Rough figures, taken from calculations and perturbed at random

approximate HSE06 run on baddeleyite (ZrO2), Si-on-Zr substitution directly beside an extra F atom between lattice sites (remark: some electrons of Si_Zr–F_i(-3) may be the host's own; Si_Zr–F_i can rearrange into a lower defect; some electrons of Si_Zr(-2) may be the host's own; F_i can rearrange into a lower defect) finished: pair binding energy for a Fermi level at the conduction band's bottom = 0.15 eV
approximate HSE06 run on polar orthorhombic HfO2, Zr at a Hf site beside an Y_Hf substitution (remark: the host may rearrange around Y_Hf(+1)) finished: binding energy (positive if they attract) (Y_Hf(+1) + Zr_Hf(0) → Y_Hf–Zr_Hf(+1)) = -0.38 eV
approximate HSE06 run on wurtzite GaN, 1NN complex of Fe at a site normally held by Ga with substitutional Si on the Ga site finished: binding energy (positive if they attract) (Fe_Ga(-1) + Si_Ga(+1) → Fe_Ga–Si_Ga(0)) = 0.49 eV
approximate HSE06 run on Hf0.5Zr0.5O2 in hafnia's polar orthorhombic form, with Hf and Zr in alternate (001) planes, 1NN complex of a single Hf vacancy with the Ta_Hf substitutional defect (remark: the host may rearrange around Ta_Hf–v_Hf(+1); v_Hf(0) can rearrange into a lower defect; the host may rearrange around v_Hf(0); v_Hf can rearrange into a lower defect) finished: binding energy for Ta_Hf(+1) + v_Hf(0) → Ta_Hf–v_Hf(+1) = 0 eV
approximate HSE06 run on β-Ga2O3, Hf on Ga's site next to Ti on Ga's site finished: binding energy evaluated at the host's own trapped hole's level = -0.55 eV
approximate HSE06 run on hexagonal La2O3, first-neighbour pair formed by substitutional Ge on the La site and an interstitial H atom (remark: some electrons of Ge_La–H_i(-3) may be the host's own; the host may rearrange around Ge_La–H_i(-3)) finished: Fermi-level-dependent binding energy at the conduction band's bottom = -1.29 eV
approximate HSE06 run on 4H-SiC [P63mc], Al on Si's site next to Si on C's site (remark: Al_Si–Si_C(+4) may not be converged) finished: binding energy (positive if they attract) (Al_Si(0) + Si_C(+1) + 3 h⁺ → Al_Si–Si_C(+4)) = 1.71 eV